Machine-learning estimates, not calculations

crystal & method & remark & W$_{sep}$ [J m-2] \\
\hline
Pnma SrHfO3(101) on I4/mmm K2MgH4(001) & ML-r2SCAN+rVV10 & - & 1.53 \\
Pm-3n Nb3Pt(110) on P4/mmm K2PtCl4(001) & ML-r2SCAN+rVV10 & this method failed a lab check: work of separation & 1.7 \\
K(110)/Li$_{2}$Se(110) junction & ML-r2SCAN+rVV10 & this method failed a lab check: work of separation & 0.38 \\
Rh$_{2}$S$_{3}$(010)/KI(110) junction & ML-r2SCAN+rVV10 & - & 0.37 \\